Formula	Space group	Case	Method	Remark	IP [eV]
NiBa2TeO6(111) surface	Fm-3m, no. 225	from the bulk band edges	ML-r2SCAN+U	-	5.0
Zn3P2S8(112) surface	I-4m2, no. 119	from the bulk band edges	ML-r²SCAN	-	6.4
Sm3Tm4ScO12	Pnma	(100) surface, from the bulk band edges	ML-r²SCAN	4f levels left out	5.8
WHfLi2N4(11-3) surface	Pc, no. 7	from the bulk band edges	ML-HSE06	-	5.7
ordered Mg0.5Zn0.5O(100) surface	I41/amd, no. 141	from the bulk band edges	ML-HSE06	-	5.8
Ag2CdSnS4	I-42m	(102) surface, from the bulk band edges	ML-r2SCAN+rVV10	-	5.9
SbF3(10-17) surface	R-3, no. 148	from the bulk band edges	ML-r2SCAN+U+rVV10	-	7.5
Ba2Mg3P2O2	I4/mmm	(105) surface, from the bulk band edges	ML-HSE06	-	3.7
CaCs2P2S6(111) surface	P21/c, no. 14	from the bulk band edges	ML-HSE06	-	5.8
TiCeO4(112) surface	I41/a, no. 88	from the bulk band edges	ML-HSE06	-	8.0
Al2Se5(100) surface	I4/m, no. 87	from the bulk band edges	ML-HSE06	-	6.6
VNbO5(001) surface	P4/nmm, no. 129	from the bulk band edges	ML-r²SCAN	-	8.8
Cd2Ba2Sb3(111) surface	C2/m, no. 12	from the bulk band edges	ML-r2SCAN+rVV10	-	3.2
LiFeO2	Pna21	(100) surface, from the bulk band edges	ML-HSE06	-	6.9
HoTe2O5Cl(11-1) surface	P-1, no. 2	from the bulk band edges	ML-r²SCAN	4f levels left out	6.9
GeO(010) surface	Pca21, no. 29	from the bulk band edges	ML-r2SCAN+rVV10	-	5.2
C9H12N2O	P21	(100) surface, from the bulk band edges	ML-HSE06	-	5.7
Sc3BiTe6(001) surface	C2/m, no. 12	from the bulk band edges	ML-r2SCAN+rVV10	-	4.5
Mg4B6O12Te(100) surface	I-43m, no. 217	from the bulk band edges	ML-HSE06	-	7.9
Th5N4H8(110) surface	C2/c, no. 15	from the bulk band edges	ML-r²SCAN	-	4.1
Sr6FeGaB6Te18(11-20) surface	R-3, no. 148	from the bulk band edges	ML-HSE06	-	4.6
Ga2TeS2(110) surface	I41md, no. 109	from the bulk band edges	ML-r2SCAN+rVV10	-	5.7
YAg3Se3	P-31m	(11-21) surface, from the bulk band edges	ML-HSE06	-	5.7
PdPr2BaO5(111) surface	P4/mbm, no. 127	from the bulk band edges	ML-r²SCAN	4f levels left out	4.7
CeKSe2(0001) surface	R-3m, no. 166	from the bulk band edges	ML-HSE06	-	2.4
ZnCu2SiSe2S2(001) surface	C2, no. 5	from the bulk band edges	ML-HSE06	-	5.6
MgCr7Br12	R-3	(11-20) surface, from the bulk band edges	ML-HSE06	-	5.5
Ba8Sb4H2Se(112) surface	I4/mmm, no. 139	from the bulk band edges	ML-HSE06	-	2.6
Zr2SrO5(100) surface	Cmcm, no. 63	from the bulk band edges	ML-HSE06	-	6.2
Fe2Ca3O5(101) surface	Immm, no. 71	from the bulk band edges	ML-r2SCAN+U	-	3.3
IrSrF6(10-10) surface	R-3, no. 148	from the bulk band edges	ML-r²SCAN	-	6.9
NbOF3(010) surface	Cc, no. 9	from the bulk band edges	ML-HSE06	-	11.1